Machine-learning estimates, not calculations

| Compound | Method | Remark | Result |
|---|---|---|---|
| Pm-3m YbIn(111) on F-43m AlSb(110) | ML-predicted r2SCAN+rVV10 | this method failed a lab check: work of separation | work of separation (WoS) 1.44 J/m2 |
| scandium monogermanide (001)/Co$_2$AlSi$_2$ (0001) | ML-predicted r2SCAN+rVV10 | - | work of separation (WoS) 2.47 J/m2 |
| Ga-ended Ti$_2$GaC (0001) covered by vanadium (110) | ML-predicted r2SCAN+rVV10 | this method has passed no lab check, and failed one on pairs that react | interfacial cleavage energy 4.05 J/m2 |
| hexagonal niobium nitride (10$\bar{1}$1)/calcium hydride iodide (001) | ML-predicted r2SCAN+rVV10 | this method failed a lab check: work of separation | work of separation (WoS) 0.79 J/m2 |
| Pd-ended PdCoO$_2$ (0001) covered by aluminum (111) | ML-predicted r2SCAN+rVV10 | this method has passed no lab check, and failed one on pairs that react | interfacial cleavage energy 5.27 J/m2 |
| osmium (10$\bar{1}$0)/titanium aluminide (110) | ML-predicted r2SCAN+rVV10 | - | work of separation (WoS) 5.33 J/m2 |
| ceria (110) covered by Cu$_3$Au (111) | ML-predicted r2SCAN+rVV10 | this method failed a lab check: a work of adhesion's change between two substrates | interfacial cleavage energy 1.18 J/m2 |
| AuSn$_4$ (001)/cadmium chloride (0001) | ML-predicted r2SCAN+rVV10 | this method failed a lab check: work of separation | work of separation (WoS) 0.23 J/m2 |